Approximate values from a learned model for real and hypothetical materials.

ML-r2SCAN+rVV10 with HSE06 band edges run on Cu(111) on Si3N4(10−10) (β-silicon nitride structure) finished: barrier height Φ_Bn = 3.70 eV